Estimates from a network trained on simulations for materials that may not exist (not calculations)

Calculations on La$_3$GaAl$_2$O$_9$ (P$\bar{3}$c1) with ML-DFT-r2SCAN yield a static dielectric constant κ of 29.8. With ML-DFT-r2SCAN, we obtain for Mg$_3$SeTe$_2$ (Cc) a static dielectric constant κ of 7.3. Calculations on SrNd$_6$O$_4$(NO$_4$)$_4$ (P$\bar{1}$) with ML-DFT-HSE06 yield a static dielectric constant κ of 11.2. Calculations on La3CrWO6S3 (Immm) with ML-DFT-r2SCAN yield a static dielectric constant κ of 25.7. Calculations on SrMoWF8 (Pbcn) with ML-r²SCAN+U and HSE06 yield a static dielectric constant κ of 5.60. With ML-DFT-r2SCAN, we obtain for yttrium oxide fluoride (R$\bar{3}$m) a static dielectric constant κ of 11.9. With ML-DFT-r2SCAN, we obtain for Li$_7$GaSi$_2$Pb$_3$O$_{15}$ (P3) a static dielectric constant κ of 10.6. With ML-DFT-r2SCAN, we obtain for LiWTaO6 (R3) a static dielectric constant κ of 42.8. Calculations on Nb$_3$Fe$_4$OsO$_{16}$ (C2) with ML-DFT-r2SCAN yield a static dielectric constant κ of 51.2. Calculations on CsHf$_4$O$_7$N (C2/c) with ML-DFT-r2SCAN yield a static dielectric constant κ of 12.9. With ML-DFT-r2SCAN, we obtain for TbY$_2$Sc$_2$As$_5$O$_{20}$ (Pmn2$_1$) a static dielectric constant κ of 10.9. With ML-r²SCAN and HSE06, we obtain for Ra$_2$GdNbO$_6$ (I4/m) a static dielectric constant κ of 48.6. Calculations on Rb2GeBr2Cl2 (P-31m) with ML-r²SCAN+rVV10 and HSE06 yield a static dielectric constant κ of 15.4. Calculations on ordered Mg$_{0.25}$Hg$_{0.75}$Se (P2$_1$) with ML-r²SCAN and r²SCAN+rVV10 yield a static dielectric constant κ of 17.3. Calculations on Mg$_3$Al$_2$Co$_2$GeO$_{10}$ (P3m1) with ML-DFT-r2SCAN yield a static dielectric constant κ of 9.0. With ML-DFT-r2SCAN, we obtain for TlMg$_7$Be$_8$S$_{16}$ (P$\bar{4}$) a static dielectric constant κ of 8.8.